# Learned estimates of DFT results for known or invented materials

| Compound | Functional | Remark | Average nearest-neighbor bond length [Å] |
|---|---|---|---|
| a-As7Se22Te71 | ML-r2SCAN+rVV10 | a learned potential made the glass | 2.716 |
| a-As36P31Se33 | ML-r2SCAN+rVV10 | a learned potential made the glass | 2.374 |
| a-C0.58Si0.42 (2.310 g/cm3) | ML-r2SCAN+rVV10 | a learned potential made the glass | 1.871 |
| amorphous Sb6Te71S23 | ML-r2SCAN+rVV10 | a learned potential made the glass | 2.700 |
| a-Al0.9Sc0.1OxNy (N/(N+O) = 0.71) | ML-r2SCAN+rVV10 | a learned potential made the glass | 1.902 |
| a-Hf0.5Pb0.26La0.24O1.62 | ML-r2SCAN+rVV10 | a learned potential made the glass | 2.277 |
| a-Pb0.63Ti0.37O1.37 | ML-r2SCAN+rVV10 | a learned potential made the glass | 2.232 |
| amorphous Al64Sr19Si17 oxide | ML-r2SCAN+rVV10 | a learned potential made the glass | 1.995 |
| a-As25S11Se22Te42 | ML-r2SCAN+rVV10 | a learned potential made the glass | 2.560 |
| amorphous Zr36Nb36La21Ti7 oxide | ML-r2SCAN+rVV10 | a learned potential made the glass | 2.166 |
| amorphous Ti55Ta45 oxynitride with 43% N | ML-r2SCAN+rVV10 | a learned potential made the glass | 2.015 |
| amorphous Cu66Sr34 oxide | ML-r2SCAN+rVV10 | a learned potential made the glass | 2.355 |
| amorphous Nb43S57 | ML-r2SCAN+rVV10 | a learned potential made the glass | 2.544 |
| a-W0.87P0.13O2.935 | ML-r2SCAN+rVV10 | a learned potential made the glass | 1.827 |
| a-Hf0.65Ti0.3Zr0.05O2 | ML-r2SCAN+rVV10 | a learned potential made the glass | 2.064 |
| a-Ge9S36Se55 | ML-r2SCAN+rVV10 | a learned potential made the glass | 2.270 |